Estimates, from a fitted model

Each compound, then its ML-estimated polycrystalline shear modulus [GPa]
K2Hg0.5Na2.5P3O10, 20
Sn$_{0.99}$Pb$_{0.01}$Br$_{3.1}$, 5.6
Fe$_{2.042}$Ba$_{0.95}$O$_4$, 33
ZrCoRh2, 80
CsLaSe2, 19
AlHf$_6$N$_4$Si, 120
Ag$_2$As$_2$O$_7$Zn, 22
Ce$_2$S$_4$Sr, 34
TaC$_{0.9604}$Sn$_{0.0196}$, 210
B$_7$MnTb$_3$, 140
CuCdIn$_{0.8}$Ga$_{0.2}$Se$_3$, 20
BiO$_8$Ru$_2$Ta, 76
LuZn$_2$, 44
Te$_{0.04}$Ti$_{0.96}$O$_2$, 90
Cs$_{0.94}$Rb$_{0.06}$B$_{5.67}$, 100
Al6As, 36